a-GeSiTeS (atomic ratio Ge:Si:Te:S = 25:6:33:36); ML-r²SCAN+rVV10 (remark: a learned potential made the glass); density (d) 4.0 g/cc
Ga4CdAs4Te (#82); ML-DFT-r2SCAN; r2SCAN electronic dielectric constant 12
BiNaK6SeS7 (#9), Pr on the Bi site (PrBi); ML-DFT-HSE06 (remark: further charges may be stable; 4f levels left out); E(+1/0) - E_VBM 0.5 eV
crystalline TiZrN2 on amorphous Al2O3; ML-DFT-r2SCAN (remark: a learned potential made the glass; this method failed a lab check); effective work function of the metal on the dielectric 3.2 eV
Ba2AsHO4F2 (#2); ML-r²SCAN+rVV10; hole effective mass 11 m0
ErAs (Pnma), (210) surface; ML-DFT-r2SCAN; work function 3.9 eV
K2InRhF12 (P42/mcm); ML-DFT-r2SCAN; electron effective mass 29 m0
C6H15N3O7 (P3m1), (01-11) surface, from the bulk band edges; ML-DFT-r2SCAN; IP 6.2 eV
ZnCoCu4O8 (F-43m); ML-r²SCAN+U and HSE06; low-frequency dielectric constant 13
Ta2Sn2O9 (#15), Sn-on-O antisite (SnO); ML-r²SCAN with HSE06 band edges (remark: further charges may be stable); E(+1/0) - E_VBM 3.4 eV
Li2ZrN2 (P-3m1), at 300 K; ML-DFT-r2SCAN; isotopically pure κ_ph 13 W/mK
MoNb3O6 (#1); ML-r²SCAN+U; modulus of rigidity (G) 86 GPa